ML estimates for possibly hypothetical materials.

ML-r²SCAN gives the Ca-Zr compound Ca5Zr2 (No. 72) a compression modulus of 25.7 GPa.

ML-r2SCAN+U predicts that calcium molybdenum oxide (Ca2MoO4) (No. 227) has a compression modulus of 124 GPa.

ML-r²SCAN predicts that sodium aluminum titanium nitride (NaAlTi6N8) (No. 225) has a compression modulus of 266 GPa.

ML-PBEsol gives the Ba-Au-Al compound BaAu2Al (No. 143) a compression modulus of 59 GPa.